| Formula | Symmetry | Theory | Remark | ∂Eg/∂p [meV/GPa] |
|---|---|---|---|---|
| triclinic Li3Sb4O10(BO3) | P-1 | ML-r2SCAN | - | 67 |
| monoclinic Cu2MgTiO4 | C2/m | ML-r2SCAN+U | - | -2 |
| YP3O9 | C2221 | ML-r2SCAN | - | 42 |
| Sr2YScSe5 | Cmc21 | ML-r2SCAN | - | -73 |
| trigonal Na2PO3 | P-3m1 | ML-r2SCAN+U | - | 96 |
| monoclinic AgInAs2O7 | C2/c | ML-r2SCAN | - | -1 |
| Ba2AlWO6 | R-3m | ML-r2SCAN+U | - | -3 |
| cubic potassium hydride | Pm-3m | ML-r2SCAN+rVV10 | - | -4 |
| triclinic NiBiPd3F11 | P-1 | ML-r2SCAN+U | - | -2 |
| monoclinic C2P | Cm | ML-r2SCAN+rVV10 | - | -99 |
| Li2PrAlO4 | I-42m | ML-r2SCAN | 4f levels left out | 16 |
| triclinic C8H16CuN8Pt | P-1 | ML-r2SCAN+rVV10 | - | -25 |
| hexagonal Zn2Mn3O8 | P63mc | ML-r2SCAN+U | - | 14 |
| hexagonal SrCaZr2H12 | P-62c | ML-r2SCAN | - | 1 |
| orthorhombic Y2SiO4Se | Pbcm | ML-r2SCAN | - | 16 |
| monoclinic BaNi(SO4)2 | C2/m | ML-r2SCAN+U | - | 26 |
| rhombohedral K2Sn2O3 | R-3m | ML-r2SCAN | - | -112 |
| Gd3CoSnS7 | P63 | ML-r2SCAN | - | -16 |
| rhombohedral Li6Ca2PbO6 | R-3 | ML-r2SCAN | - | 7 |
| monoclinic Zn2CuW2O8 | C2/c | ML-r2SCAN+U | - | -13 |
| monoclinic Ag2TeSeO2 | Cc | ML-r2SCAN+rVV10 | - | -105 |
| triclinic CaSn4Se6 | P1 | ML-r2SCAN+rVV10 | - | -116 |
| triclinic Cr14H28Cu2O20 | P-1 | ML-r2SCAN+rVV10 | - | -10 |